Surrogate-model predictions

HfO$_2$ (space group Pca2$_1$, #29), As-Zr pair ($\mathrm{As_{O}}$–$\mathrm{Zr_{Hf}}$) by surrogate hybrid DFT (HSE06) → E$_{bind}$ (E$_F$ = E$_v$ + E$_g$/2, positive = bound) 0.07 eV